Estimates for ideal, clean interfaces

antifluorite Rh2P (110)/cubic NaF (100) junction
functional: estimated r²SCAN+rVV10
remark: this method failed a lab check: work of separation
work of separation: 0.32 J/m²

orthorhombic TiSi (001)/tetragonal ZnCN2 (110) junction
functional: estimated r²SCAN+rVV10
remark: this method failed a lab check: work of separation
work of separation: 1.03 J/m²

cubic Sc3InN (110)/cubic Rb2S (110) junction
functional: estimated r²SCAN+rVV10
remark: this method failed a lab check: work of separation
work of separation: 0.86 J/m²

tetragonal CoPt (100)/face-centered cubic Au (110) junction
functional: estimated r²SCAN+rVV10
work of separation: 3.14 J/m²

tetragonal Ta2B (101)/B1 LiF (100) junction
functional: estimated r²SCAN+rVV10
remark: this method failed a lab check: work of separation
work of separation: 0.89 J/m²

α-Co2Si (100)/cubic HfN (100) junction
functional: estimated r²SCAN+rVV10
work of separation: 4.42 J/m²

Cd(0001) on NbB(010) (CrB structure)
functional: estimated r²SCAN+rVV10
remark: this method has passed no lab check, and failed one on pairs that react
work of separation: 2.62 J/m²

cubic Fe3O4 (100)/L12 NbRh3 (100) junction
functional: estimated r²SCAN+rVV10
work of separation: 3 J/m²

cubic NiAl (111)/cubic HfO2 (111) junction
functional: estimated r²SCAN+rVV10
remark: this method failed a lab check: work of separation
work of separation: 1.28 J/m²

cubic SrTl (100)/cubic LaSe (100) junction
functional: estimated r²SCAN+rVV10
work of separation: 1.05 J/m²

cubic LuPd (110)/tetragonal ZnP2 (001) junction
functional: estimated r²SCAN+rVV10
remark: this method failed a lab check: work of separation
work of separation: 1.78 J/m²

cubic MgAl2O4 (111)/monoclinic Ta2O5 (100) junction
functional: estimated r²SCAN+rVV10
work of separation: 2.04 J/m²

cubic ScSb (100)/cubic antiperovskite Na3OCl (100) junction
functional: estimated r²SCAN+rVV10
remark: this method failed a lab check: work of separation
work of separation: 0.95 J/m²

B3 AlSb (110)/monoclinic HfS3 (001) junction
functional: estimated r²SCAN+rVV10
work of separation: 0.42 J/m²

monoclinic MoO2 (10-1)/hexagonal BaAg5 (11-21) junction
functional: estimated r²SCAN+rVV10
work of separation: 1.22 J/m²

cubic LaRh2 (110)/cubic Nb3Sn (100) junction
functional: estimated r²SCAN+rVV10
work of separation: 4.03 J/m²

Bi(0001) on NbN(001) (rock salt structure)
functional: estimated r²SCAN+rVV10
remark: this method has passed no lab check, and failed one on pairs that react
work of separation: 0.86 J/m²

Pt (111) in contact with Nb2C (01−11) (anti-CdI2 type)
functional: estimated r²SCAN+rVV10
remark: this method has passed no lab check, and failed one on pairs that react
work of separation: 4.58 J/m²

tetragonal Cu2ZnGeSe4 (001)/orthorhombic Cs2Se3 (010) junction
functional: estimated r²SCAN+rVV10
work of separation: 0.45 J/m²

face-centered cubic Pt (111)/rhombohedral KLaTe2 (0001) junction
functional: estimated r²SCAN+rVV10
remark: this method failed a lab check: work of separation
work of separation: 0.47 J/m²

P-3m1 SrMg2N2(10-11) on R-3c GaF3(01-12)
functional: estimated r²SCAN+rVV10
work of separation: 0.81 J/m²

C2/m TaTe2(20-1) on Cmcm ScSi(010)
functional: estimated r²SCAN+rVV10
work of separation: 1.18 J/m²

tetragonal Pd4Se (001)/cubic Sc4C3 (110) junction
functional: estimated r²SCAN+rVV10
remark: this method failed a lab check: work of separation
work of separation: 3.69 J/m²

tetragonal TiAl (101)/orthorhombic Ca3VN3 (010) junction
functional: estimated r²SCAN+rVV10
remark: this method failed a lab check: work of separation
work of separation: 1.87 J/m²

R32 Ni3S2(21-31) on P6/mmm SrPd5(0001)
functional: estimated r²SCAN+rVV10
work of separation: 2.19 J/m²

C49 ZrSi2 (021)/monoclinic Cu6Sn5 (001) junction
functional: estimated r²SCAN+rVV10
work of separation: 1.94 J/m²

tetragonal CuAu (101)/rhombohedral RbLaSe2 (10-14) junction
functional: estimated r²SCAN+rVV10
remark: this method failed a lab check: work of separation
work of separation: 0.93 J/m²

Cu (001) in contact with VC (001) (rock salt type)
functional: estimated r²SCAN+rVV10
remark: this method has passed no lab check, and failed one on pairs that react
work of separation: 2.49 J/m²

face-centered cubic Rh (111)/hexagonal WSe2 (0001) junction
functional: estimated r²SCAN+rVV10
remark: this method failed a lab check: work of separation
work of separation: 1.26 J/m²

bct In (101)/cubic NdB6 (111) junction
functional: estimated r²SCAN+rVV10
work of separation: 1.01 J/m²

cubic YPt3 (110)/hexagonal Ta2AlC (0001) junction
functional: estimated r²SCAN+rVV10
work of separation: 5.48 J/m²

oP10-CrB4 (101)/t-ZrO2 (001) junction
functional: estimated r²SCAN+rVV10
remark: this method failed a lab check: work of separation
work of separation: 1.45 J/m²